Machine-learning estimates, not calculations

- rock-salt MgO(100) on top of tetragonal AlInAs<sub>2</sub>(100) [zincblende (110)]: ML-predicted r2SCAN+rVV10 work of separation 0.55 J/m²
- Im-3m Mo(100) on I4/mmm Pr2O2Te(101): ML-predicted r2SCAN+rVV10 (remark: this method failed a lab check: work of separation) work of separation 1.69 J/m²
- cubic PrB<sub>6</sub>(111) on top of cubic V<sub>3</sub>Ge(111): ML-predicted r2SCAN+rVV10 work of separation 3.21 J/m²
- film of tetragonal Ta2Se(001) on cubic Rb2PtCl6(100): ML-predicted r2SCAN+rVV10 (remark: this method failed a lab check: work of separation) work of separation 0.24 J/m²
- Fm-3m HoTe(100) on Fm-3m ZrB12(100): ML-predicted r2SCAN+rVV10 work of separation 1.93 J/m²
- cubic LaPt<sub>2</sub>(111) on top of tetragonal SnO<sub>2</sub>(101): ML-predicted r2SCAN+rVV10 (remark: this method failed a lab check: work of separation) work of separation 3.6 J/m²
- rutile RuO<sub>2</sub>(101) on top of rutile IrO<sub>2</sub>(101): ML-predicted r2SCAN+rVV10 work of separation 4.34 J/m²
- rhombohedral KLaO<sub>2</sub>(0001) on top of hexagonal MoS<sub>2</sub>(0001): ML-predicted r2SCAN+rVV10 work of separation 0.29 J/m²